However they are worded, all statements below give machine-learned estimates of the named method's results, not calculations or measurements. Some random noise has been added.

The relaxed separation work (lower of the values for leaving the impurity on the film or on the substrate) for an overlayer of Pt (001) on berlinite-type GaPO4 (01-12) with 11.2 Cl atoms per square nanometre at the buried interface (remark: this method failed a lab check: a work of adhesion's change between two substrates), according to estimated r2SCAN+rVV10, is 0.39 J/m².
Property: work of separation; system: the Cr (110)/TaN (001) (rock salt type) stack with 0.60 ML of F between the layers (remark: not checked against measurements); estimated r2SCAN value: about 1.0 J/m².
The estimated r2SCAN+rVV10 value of the film-substrate work of separation (including relaxation, with the impurity remaining on the surface where it is more stable) for an overlayer of Mo (110) on V-terminated A15-type V3Si (001) with an amount of N equivalent to 1/2 ML at the buried interface (remark: this method has passed no lab check, and failed one on pairs that react) is about 3.80 J/m².
Within estimated r2SCAN+rVV10, the work of separation for the interface between Bi (0001) and Ti-terminated 211 MAX-type Ti2AlN (0001) containing a sheet density of 4.9e14 Cl atoms per cm² (remark: this method has passed no lab check, and failed one on pairs that react) comes to 0.82 J/m².
When ZrO2 (210) (polar orthorhombic hafnia type) coated with Na (110), with H impurities at 8.6e14 cm⁻² at the boundary (remark: not checked against measurements) is treated with estimated r2SCAN, the work of separation is about 1.2 J/m².
In the case of the Ir (111)/ilmenite-type ZnTiO3 (0001) junction incorporating C impurities at 6.8e14 cm⁻² (remark: this method failed a lab check: a work of adhesion's change between two substrates), the relaxed interfacial work of separation from estimated r2SCAN+rVV10 is 1.2 J/m².
For the work of adhesion (energy per area to part the interface into relaxed surfaces, leaving the impurity where the energy is lower) of an overlayer of Pb (111) on Ti-terminated 211 MAX-type Ti2AlC (0001) with 2.8 Ti atoms per square nanometre at the buried interface (remark: this method has passed no lab check, and failed one on pairs that react), estimated r2SCAN+rVV10 yields 2.7 J/m².
For an overlayer of NiAl (110) on rock salt-type TiC (110) with P at a dose of 8.8e14 cm^-2 at the buried interface (remark: not checked against measurements), we find the estimated r2SCAN relaxed film-substrate work of separation to be about 1.3 J/m².
Next is Ag (001) in contact with fluorite-type CaF2 (111) across an interface containing 5.6 atoms of Cl per square nanometre (remark: not checked against measurements), where estimated r2SCAN puts the work of separation after relaxation at about 0.1 J/m².
